Surrogate-model predictions

Calculations on Pd on Si's site next to Sc on Si's site in 4H-SiC with surrogate HSE06 yield a binding energy in the neutral charge state of 0.47 eV.